Learned estimates of DFT results for possibly hypothetical materials.

AlCMoO₆ in #163 (for T = 300 K) was studied in ML-r²SCAN+U, where its phononic thermal diffusivity equals 4.6 mm²/s.
Within ML-r2SCAN, Rb2MgZnF6 in Fm-3m (at 300 K) is found to have a phononic thermal diffusivity of 1.39 mm²/s.
K₅Dy₁₀Br₁₄Cl₂₁ in #2 (for T = 300 K) was studied in ML-r²SCAN+rVV10, where its phononic thermal diffusivity equals 0.321 mm²/s.
Within ML-r2SCAN, Ba3LiZr2ScCu4Se11 in Cm (at 300 K) is found to have a phononic thermal diffusivity of 0.60 mm²/s.
Within ML-r2SCAN, Cu₂SnO₂S in #36 (for T = 300 K) is found to have a phononic thermal diffusivity of 1.04 mm²/s.
Within ML-r2SCAN, LaMoO₄Br in #11 (for T = 300 K) is found to have a phononic thermal diffusivity of 0.59 mm²/s.
BaSrMgS₃ in #2 (for T = 300 K) was studied in ML-r²SCAN+rVV10, where its phononic thermal diffusivity equals 1.42 mm²/s.
Within ML-r2SCAN, ScIrO₄ in #14 (for T = 300 K) is found to have a phononic thermal diffusivity of 5.7 mm²/s.
Be₅Al₆Te₂Se₁₂ in #1 (for T = 300 K) was studied in ML-r²SCAN+rVV10, where its phononic thermal diffusivity equals 8.9 mm²/s.
Within ML-r²SCAN+rVV10, RbAlTe₂ in #70 (for T = 300 K) is found to have a phononic thermal diffusivity of 0.67 mm²/s.
Li₃Cd₂NbO₆ in #70 (for T = 300 K) was studied in ML-r2SCAN, where its phononic thermal diffusivity equals 0.73 mm²/s.
Sr₂Co(TeO₃)₃ in #2 (for T = 300 K) was studied in ML-r²SCAN+U, where its phononic thermal diffusivity equals 0.61 mm²/s.